Estimates, from a fitted model

Columns: ML-estimated electron affinity [eV]; ML-estimated bulk modulus [gigapascals]; ML-estimated enthalpy of formation ΔH_f [eV/atom]; ML-estimated bandgap [electron volts]
Cs0.85Rb0.15K2Sb, 1.00, 15, -0.55, 1.11
Mn3InN3, 3.17, 130, -0.37, 0.95
Cs11Pb2Br15 (cesium lead bromide), 1.05, 11, -1.8, 4.19
GdAgO2 (gadolinium silver oxide), 2.12, 110, -2.4, 3.64
TlPS2 (Pnma), 3.49, 19, -0.32, 2.38
CSnN2H5Cl3, 3.41, 11, -0.49, 3.42
Co0.63In1.37N2 (cobalt indium nitride), 4.08, 150, -0.06, 0.90